formula & symmetry & system & functional & remark & result \\
\hline
TlV$_4$O$_{10}$ & C2/m & - & ML-r²SCAN & - & ΔH$_f$ -2.37 eV per atom \\
CdS$_{1-x}$Te$_x$ (x = 0.6875)/CdSe heterojunction on a (001) InP substrate & - & - & ML-HSE06 + spin-orbit coupling & this method failed a lab check & ΔE$_v$ (first layer relative to the second layer) 0.75 eV \\
(10-3) monoclinic Na$_3$FeF$_6$ surface & - & from the bulk band edges & ML-r²SCAN+U & - & ionization energy 8.02 eV \\
Ag3Ir on amorphous ZrO2 & - & - & ML-r²SCAN & a learned potential made the glass; this method failed a lab check & effective gate work function φ$_m$,eff 4.15 eV \\
HfTiSe$_4$ & I4$_1$/amd & - & ML-r²SCAN & - & static relative permittivity 44.1 \\
amorphous SiO2/HfO2 with an oxide layer of 50% Po and 50% Li & - & - & ML-r²SCAN & a learned potential made the glass; this method failed a lab check; the HfO2 is largely crystalline & shift in threshold voltage -1.030 V \\
TaSiTe$_3$ (2L) & - & - & ML-r²SCAN+rVV10 & this method failed a lab check & work of separation 0.321 J m-2 \\
Lu4O4F3Cl & P212121 & - & ML-r²SCAN+rVV10 & - & isotope-pure κ$_{ph}$ at room temperature, averaged over directions (BTE, r2SCAN) 3.12 W m-1 K-1 \\
V$_2$FeTeSn$_2$ & I-42d & - & ML-r²SCAN & - & hole effective mass 1.74 m₀ \\
La$_5$Y$_3$Pt$_8$ & R-3m & - & ML-r²SCAN & - & ΔH$_f$ -1.22 eV per atom \\
Ti$_2$N deposited on F-terminated diamond(111) & - & - & ML-r²SCAN with HSE06 band edges & this method failed a lab check & Schottky barrier height for electrons 0.79 eV \\
melt-quenched amorphous Ge$_{37}$Te$_{25}$Se$_{38}$ (at.%) & - & - & ML-r²SCAN+rVV10 & a learned potential made the glass & formation energy relative to the pure elements -0.08 eV per atom \\
Na3Sr4Y3Al10 & P-4m2 & (112) surface & ML-r²SCAN & - & specific surface energy 0.73 J m-2 \\
Hf$_8$Al$_3$Zn$_5$SbW$_2$ & Pnma & - & ML-r²SCAN, quasi-harmonic to first order & - & mean linear thermal expansion coefficient at room temperature from r2SCAN 8.7 ×10⁻⁶ K⁻¹ \\
(100) Cs$_2$MgHfO$_4$ surface & I-4 & - & ML-r²SCAN & - & ionization energy 4.26 eV \\
monolayer SnSe2 on ZrSiSe & - & - & ML-r²SCAN+rVV10 with HSE06 band edges & this method failed a lab check & Schottky barrier height for electrons 0.21 eV \\
SrHf0.5Sn0.5O3/Sr0.5Pb0.5HfO3 on PrScO3(001) & - & - & an ML model of a dielectric-dependent hybrid + spin-orbit coupling & this method failed a lab check & ΔE$_c$ (second layer relative to the first layer) -1.22 eV \\
NH$_3$BH$_3$ & Cmc2$_1$ & - & ML-r²SCAN+rVV10 & - & bulk modulus B$_0$ 13.1 GPa \\
Sn & Fd-3m & isolated Al solute atom & ML-r²SCAN & - & enthalpy of solution from the pure element 0.39 eV \\
Ni3Se4O10I2 & C2/m & (100) surface, from the bulk band edges & ML-r²SCAN+U & - & ionization energy 6.41 eV \\
melt-quenched amorphous La$_{0.59}$Si$_{0.41}$O$_{0.85}$N$_{0.57}$ & - & - & ML-HSE & a learned potential made the glass & predicted bandgap with tail states 3.79 eV \\
amorphous N9Te91 & - & - & ML-r²SCAN & a learned potential made the glass & static dielectric constant 38.9 \\
(101) Sr$_5$As$_3$F surface & I4/mcm & from the bulk band edges & ML-r²SCAN+rVV10 & - & ionization energy 2.75 eV \\
crystalline W$_3$ZrN$_4$/a-HfO$_2$ interface & - & - & ML-r²SCAN & a learned potential made the glass; this method failed a lab check & effective gate work function φ$_m$,eff 4.43 eV \\